Machine-learning estimates, not calculations

| formula | symmetry | case | method | migration barrier [eV] |
|---|---|---|---|---|
| ordered ferroelectric HZO | Pc | Taᵢ migration, triply positive | surrogate DFT-r2SCAN | 2.23 |
| 3C-silicon carbide | F4̄3m | diffusion of the Sn_{C}-Va_{C} complex, doubly negative | estimated DFT-r2SCAN | 5.62 |
| rhombohedral lanthanum aluminate | R3̄c | Siᵢ migration, net charge 0 | ML-DFT-r2SCAN | 1.35 |
| YF3 | Pnma | As migration by the interstitial mechanism, orthorhombic, charge +1 | ML-DFT-HSE06 | 1.02 |
| ordered zinc-blende GeSi | F4̄3m | interstitial vanadium diffusion, net charge 0 | ML-predicted DFT-r2SCAN | 1.45 |
| GaSb (gallium antimonide) | - | Iᵢ migration, singly negative | estimated DFT-r2SCAN | 1.05 |
| CdTe (cadmium telluride) | - | Sᵢ migration, net charge 0 | estimated DFT-r2SCAN | 0.55 |
| wurtzite beryllium oxide | P6₃mc | diffusion of the Hf_{Be}-Va_{Be} complex, doubly negative | surrogate DFT-r2SCAN | 2.42 |
| monoclinic hafnium oxide | P2₁/c | Tiᵢ migration, net charge 0 | surrogate DFT-r2SCAN | 2.67 |
| Sc2O3 | Ia-3 | S migration by the vacancy mechanism, bixbyite, on O's site, paired with a vacancy of O, charge +2 | ML-predicted DFT-HSE06 | 2.03 |
| GaAs (gallium arsenide) | - | diffusion of the Cd_{Ga}-Va_{Ga} complex, net charge -4 | ML-DFT-HSE06 | 2.07 |
| ZnSe (zinc selenide) | - | diffusion of the Ge_{Zn}-Va_{Zn} complex, net charge 0 | estimated DFT-r2SCAN | 1.76 |
| Y3Al5O12 | Ia-3d | Mo migration by the interstitial mechanism, garnet, charge 0 | surrogate DFT-r2SCAN | 0.95 |
| diamond-cubic carbon | Fd3̄m | Oᵢ migration, doubly negative | ML-DFT-r2SCAN | 3.09 |
| MgO | Fm-3m | Ge migration by the vacancy mechanism, rock-salt, on Mg's site, paired with a vacancy of Mg, charge 0 | ML-DFT-r2SCAN | 2.56 |
| Al2O3 | R-3c | Bi migration by the interstitial mechanism, corundum, charge +1 | ML-DFT-HSE06 | 1.8 |
| ZnO (zinc oxide) | - | Reᵢ migration, singly positive | ML-predicted DFT-HSE06 | 1.46 |
| ordered zinc-blende As₂GaIn | P4̄m2 | Ruᵢ migration, singly positive | ML-estimated DFT-HSE06 | 0.67 |
| fluorite-type nickel disilicide | Fm3̄m | diffusion of the La_{Ni}-Va_{Ni} complex | ML-DFT-r2SCAN | 3.75 |
| rutile germanium dioxide | P4₂/mnm | Feᵢ migration, singly positive | ML-DFT-r2SCAN | 0.47 |
| monoclinic zirconia | P2₁/c | diffusion of the Ni_{Zr}-Va_{Zr} complex, doubly positive | ML-estimated DFT-r2SCAN | 3.25 |